At the ML-r2SCAN with HSE06 band edges level, 3C-SiC(100) contacted by NbIr (remark: this method failed a lab check) shows an electron injection barrier of 0.64 eV.